triclinic CuFe2Nb3O12 in P-1, (1-11) surface plane, from the bulk band edges / ML-HSE06 / valence band maximum below the vacuum level: 8.06 eV
W(110) on Mo-ended SrMoO3(001) (cubic perovskite structure) / ML-r2SCAN+rVV10 (remark: this method failed a lab check) / work of interfacial separation per unit area: 3.29 J/m2
2L-VCl3 / ML-r2SCAN+rVV10 (remark: this method failed a lab check) / separation work: 0.199 J/m2
SrSi4 in P41212, Sr vacancy, in the growth that favours it most / ML-r2SCAN with HSE06 band edges (remark: further charges may be stable) / formation energy with the Fermi level at midgap: 1.29 eV
amorphous Hf86Si10Ta4 oxide / ML-r2SCAN+rVV10 (remark: a learned potential made the glass) / mass density: 8.74 g/cc
amorphous Nb29Sb19S44Te8 / ML-r2SCAN+rVV10 (remark: a learned potential made the glass) / Young modulus: 48.0 GPa
amorphous Fe53B34C7Cr6 / ML-r²SCAN (remark: a learned potential made the glass) / mass density: 6.82 g/cc
V9Fe3Ag2Se2S20 in Pmmm, (122) surface / ML-r²SCAN / surface energy: 0.48 J/m2
KSbO3/CaHfO3 on LSAT(001) / an ML model of a dielectric-dependent hybrid + SOC (remark: this method failed a lab check) / CBO (second layer − the first layer): 3.95 eV
monoclinic NaNO in P21/c, point defect F_O / ML-r2SCAN with HSE06 band edges (remark: further charges may be stable) / donor level (0/+1) above E_v: 1.37 eV
tetragonal bismuth pentafluoride in I4/m, point defect O_Bi / ML-DD-RSH-CAM (remark: further charges may be stable) / acceptor level (−1/0) above E_v: 5.06 eV
monoclinic strontium gallium tantalate in P21/c / ML-r²SCAN (remark: without LO-TO splitting) / highest Γ-point phonon frequency: 852 cm-1
β-Ga1.75In0.25O3/β-Ga0.75Al1.25O3 heterostructure (substrate: β-Ga2O3(−201)) / an ML model of a dielectric-dependent hybrid + SOC (remark: this method failed a lab check) / VBO (first layer − the second layer): 0.41 eV
orthorhombic LuZr2ON3 in Cmcm / ML-r²SCAN / K_0: 207 GPa
Cd(0001) coating on CeO2(110) / ML-r2SCAN+rVV10 with HSE06 band edges / Φ_Bn: 0.93 eV
FePtAl in Cmcm, (310) surface / ML-r²SCAN / surface energy: 1.72 J/m2
NaRhO3 in P4/mbm / ML-HSE06 / ΔH_f: -0.87 eV atom⁻¹
Cu2CdGeTe2O2 in C2, (001) surface / ML-r2SCAN+rVV10 / surface energy: 0.50 J/m2
YScO3(001) deposited on hexagonal MoTe2(0001) / ML-r2SCAN+rVV10 with HSE06 band edges / VBO (film − the substrate): -1.40 eV
amorphous silicon magnesium aluminum strontium oxynitride (Si0.39Mg0.38Al0.15Sr0.08O0.672N0.528) / ML-r2SCAN+rVV10 (remark: a learned potential made the glass) / mass density: 3.08 g/cc
a-SiO2 with a Nb3Ir overlayer / ML-r²SCAN (remark: a learned potential made the glass; this method failed a lab check) / effective work function of the metal on the dielectric: 3.98 eV
amorphous Mg35Ti32Si33 oxide / ML-HSE06 (remark: a learned potential made the glass) / predicted energy gap including band tails: 4.43 eV
amorphous SiO2/HfO2 with a mixed-oxide dipole layer (75% Al, 25% In) / ML-r²SCAN (remark: a learned potential made the glass; this method failed a lab check; the HfO2 is largely crystalline) / ΔVt: 0.093 V
orthorhombic LiMg6In4 in Pnnm / ML-r²SCAN / Drude plasma energy ħΩ_p: 5.06 eV